Learned estimates of DFT results for known or invented materials (not calculations):

We ran ML-HSEsol on cubic FGe₂₆Te₂₇ (Fm3̄m) and found that its estimated band gap is 0.0 eV.
We ran ML-HSE06 on tetragonal intermetallic ScHfRuZn (P4mm) and found that its estimated band gap is 0.0 eV.
We ran ML-HSE06 on Rb2KUBr6 (C2/m) and found that its estimated band gap is 2.8 eV.
We ran ML-DD-r2SCANH with spin-orbit coupling on Sr2Y2Se5 (Cmcm) and found that its estimated band gap is 2.7 eV.
We ran ML-HSE06 on monoclinic ordered Ba₀.₂₅Ca₁.₇₅CuCoO₆ (Cm) and found that its estimated band gap is 0.0 eV.
We ran ML-HSE06 on SrLaBaPN4 (I-4) and found that its estimated band gap is 2.8 eV.
When SbCu4 (Cmc21) is calculated with ML-HSEsol, the estimated band gap is 0.0 eV.
We ran ML-QSGW on cubic intermetallic Mn₂MoAl (Fm3̄m) and found that its estimated band gap is 0.1 eV.
We ran ML-HSE06 on rhombohedral ordered K₂.₆₂₅Na₀.₃₇₅TaSe₄ (R3̄m) and found that its estimated band gap is 2.9 eV.
When rhombohedral actinium vanadium zirconium oxide Ac₂VZrO₆ (R3̄) is calculated with ML-PBE0, the estimated band gap is 3.4 eV.
When triclinic magnesium scandium aluminum sulfide MgScAlS₄ (P1) is calculated with ML-HSE06+D3, the estimated band gap is 2.8 eV.
We ran ML-HSE06 on monoclinic sodium mercury selenide Na₄HgSe₃ (Cc) and found that its estimated band gap is 2.2 eV.